{"compound": "Ti₃TaRu₄", "space_group": "I4/mmm, No. 139", "method": "ML-r²SCAN", "unscreened plasma frequency [eV]": 4.4}
{"compound": "ScCuAuGa", "space_group": "F4̄3m, No. 216", "method": "ML-r²SCAN", "unscreened plasma frequency [eV]": 5.4}
{"compound": "Fe3NbC4", "space_group": "Cmmm", "method": "ML-r²SCAN", "unscreened plasma frequency [eV]": 3.1}
{"compound": "Mg₂ZrIn₃", "space_group": "Cmmm, No. 65", "method": "ML-r²SCAN", "unscreened plasma frequency [eV]": 4.4}